Calculated results with some random noise added

1. ZnO (P63mc), interstitial molybdenum diffusion, wurtzite, charge +3, unpaired electrons: 3: approximate HSE06 (remark: In r2SCAN a form with the displaced host atom further from the guest, or the host further rearranged, lies up to 0.2 eV below the lowest compact form) long-range migration barrier (within the (0 0 1) plane) 1.32 eV
2. wurtzite AlN, first-neighbour pair formed by a single S atom replacing N and Zr at a site normally held by Al: approximate HSE06 binding energy of the complex formed via S_N(+1) + Zr_Al(-1) → S_N–Zr_Al(0) 0.73 eV